Surrogate-model predictions

We ran ML-predicted HSE06 on Cu in place of one Hf atom paired with interstitial O in HfZrO4 (space group Pc) (an ordered alloy) (remark: shallow levels aren't counted) and found that its ε(-4/-5) − E_V is 3.19 eV.

We ran ML-predicted HSE06 on Mg on Sc's site next to Mn on Sc's site in bixbyite Sc2O3 (remark: shallow levels aren't counted) and found that its +1/0 charge-state transition energy above the VBM is 1.05 eV.

When a complex of F substituting for C and a Fe atom at an interstitial site in 4H-SiC is calculated with ML-predicted HSE06 (remark: shallow levels aren't counted), the location of ε(+3/+2) above the valence band edge is 0.56 eV.

We ran estimated HSE06 on a Cl atom occupying an O site next to W at an Y site in cubic Y2O3 (space group Ia-3) (remark: shallow levels aren't counted) and found that its transition level above valence band (+3/+2) is 2.54 eV.

We ran ML-predicted HSE06 on Nb on the Si sublattice with As on the Si sublattice as its nearest neighbour in low quartz (SiO2) (remark: shallow levels aren't counted) and found that its -1/-2 charge-state transition energy above the VBM is 6.94 eV.

When the Y_Hf substitutional defect directly beside Mn at an interstitial site in monoclinic HfO2 is calculated with ML-predicted HSE06 (remark: shallow levels aren't counted), the transition level for +4/+3 relative to the VBM is 0.87 eV.

When a single Ge atom replacing Zr directly beside Be occupying one Zr site in monoclinic ZrO2 is calculated with ML-estimated HSE06 (remark: shallow levels aren't counted), the ε(-2/-4) referenced to the valence band edge is 4.01 eV.

When P at a Sn site next to Si replacing a Sn atom in litharge-type SnO is calculated with surrogate HSE06 (remark: shallow levels aren't counted), the +1/-1 level, VBM-referenced is 0.55 eV.

We ran ML-predicted HSE06 on substitutional titanium on the gallium sublattice paired with a hydrogen atom at an interstitial site in zinc-blende GaP (remark: shallow levels aren't counted) and found that its (0/-1) level measured from the valence band maximum is 1.65 eV.

We ran ML-predicted HSE06 on Hf substituting for Mo and the S vacancy side by side in bulk 2H-MoS2 (remark: shallow levels aren't counted) and found that its -1/-2 thermodynamic level (from VBM) is 0.69 eV.

When the Cr interstitial and the S-on-O substitution side by side in wurtzite ZnO (space group P63mc) is calculated with ML-estimated HSE06 (remark: shallow levels aren't counted), the E(+3/+2) − E_VBM is 0.58 eV.

We ran surrogate HSE06 on a single Zn atom replacing Ge with a single In atom replacing Ge as its nearest neighbour in diamond-cubic Ge (space group Fd-3m) (remark: shallow levels aren't counted) and found that its -2/-3 thermodynamic level (from VBM) is 0.61 eV.